Machine-learning estimates, not calculations

| formula | space group | case | functional | result |
|---|---|---|---|---|
| monoclinic Ga2O3 | - | N-on-O substitution and the Cl_i defect side by side | estimated HSE06 | reaction energy gain for N_O(+3) + Cl_i(+1) → N_O–Cl_i(+4) -0.35 eV |
| HfZrO4 | Pc | Al substituting for Hf paired with the O monovacancy at nearest-neighbour distance, an ordered alloy | surrogate HSE06 | charge-neutral pair binding energy 3.54 eV |
| diamond cubic Si | - | nearest-neighbour pair of Ag substituting for Si and the Be interstitial | ML-predicted HSE06 | fixed-charge binding energy (q = -1) 1.49 eV |
| Si2N2O | Cmc21 | Ga_Si-P_N complex | ML-estimated HSE06 | binding energy (positive if they attract) (Ga_Si(0) + P_N(+1) → Ga_Si–P_N(+1)) 1.9 eV |
| germanium | - | nearest-neighbor pair of Re replacing a Ge atom and As on the Ge site | surrogate HSE06 | energy gain upon As_Ge(+1) + Re_Ge(+1) → As_Ge–Re_Ge(+2) 0.08 eV |
| C | Fd-3m | Al_C-Mn_C complex | ML-HSE06 | binding energy (positive if they attract) (Al_C(-1) + Mn_C(+1) → Al_C–Mn_C(0)) 1.39 eV |
| wurtzite AlN | - | In at a site normally held by Al immediately neighbouring substitutional S on the N site | ML-estimated HSE06 | binding energy for all-neutral constituents 0.2 eV |
| θ-Al2O3 | - | Si on Al's site next to Y on Al's site | ML-estimated HSE06 | binding energy when E_F lies at the conduction band's bottom 0.65 eV |
| monoclinic HfO2 | P21/c | Mn_Hf substitution beside a calcium atom occupying a hafnium site | ML-HSE06 | binding energy (attraction positive) for Ca_Hf(0) + Mn_Hf(+1) → Ca_Hf–Mn_Hf(+1) 0.6 eV |
| wurtzite ZnO | P63mc | La on Zn's site next to interstitial H | surrogate HSE06 | binding energy in the neutral charge state -0.22 eV |
| zircon-type HfSiO4 | - | substitutional La on the Hf sublattice beside K at a Si site | surrogate HSE06 | pair binding energy at total charge -1 0.57 eV |
| zinc-blende InP | F-43m | substitutional Mg on the In sublattice next to Re at an In site | estimated HSE06 | binding energy for Mg_In(-1) + Re_In(+1) → Mg_In–Re_In(0) 0.32 eV |